Machine-learning estimates, not calculations

crystal, functional, remark, result
I-43d Y2C3(100) on Fm-3m La(100), estimated r²SCAN+rVV10, -, work of interfacial separation 2.45 J/m^2
film of P6_3/mmc ZrNi3(10-11) on I4/mmm Pt2Si(100), estimated r²SCAN+rVV10, -, work of interfacial separation 3.86 J/m^2
film of Im-3m Ta(110) on I4/mmm NbGa3(001), estimated r²SCAN+rVV10, -, work of interfacial separation 4.63 J/m^2
P63/mcm Sc5Ge3(10-10) on I4/mmm Gd2BiO2(103), estimated r²SCAN+rVV10, -, work of interfacial separation 2.37 J/m^2
film of P4_2/mnm IrO2(110) on Pm-3m RbCaF3(100), estimated r²SCAN+rVV10, this method failed a lab check: work of separation, work of interfacial separation 1.55 J/m^2
film of Fm-3m Ni(111) on I-42d ZnSnSb2(110), estimated r²SCAN+rVV10, this method failed a lab check: work of separation, work of interfacial separation 2.11 J/m^2
film of Fm-3m Ca(100) on Pm-3m VRh3(110), estimated r²SCAN+rVV10, -, work of interfacial separation 3.41 J/m^2
film of P6_3mc PbI2(0001) [4H polytype] on F-43m GaP(100), estimated r²SCAN+rVV10, -, work of interfacial separation 0.27 J/m^2
film of P-6m2 WC(10-10) on Fm-3m Ir2P(100), estimated r²SCAN+rVV10, -, work of interfacial separation 6.36 J/m^2
film of Pm-3m YbIn(111) on R-3m Cs2O(0001), estimated r²SCAN+rVV10, this method failed a lab check: work of separation, work of interfacial separation 0.49 J/m^2
film of P6/mmm NbAu2(11-20) on Pm-3m RbCaF3(100), estimated r²SCAN+rVV10, this method failed a lab check: work of separation, work of interfacial separation 1.01 J/m^2
film of Pm-3m FeNi3(100) on P2_1/c Pb2O3(10-2), estimated r²SCAN+rVV10, this method failed a lab check: work of separation, work of interfacial separation 2.33 J/m^2
film of Im-3m V(110) on Fm-3m MgO(100), estimated r²SCAN+rVV10, this method failed a lab check: work of separation, work of interfacial separation 1.24 J/m^2
Mo(110) on B-ended MoB2(0001) (rhombohedral MoB2 structure), estimated r²SCAN+rVV10, "this method has passed no lab check, and failed one on pairs that react", work of separation (WoS) 4.8 J/m^2
film of Pm-3m ZrRu(100) on P4/nmm LaSF(001), estimated r²SCAN+rVV10, this method failed a lab check: work of separation, work of interfacial separation 2.15 J/m^2
film of P6/mmm NbAu2(11-20) on P6/mmm TiB2(10-12), estimated r²SCAN+rVV10, -, work of interfacial separation 3.8 J/m^2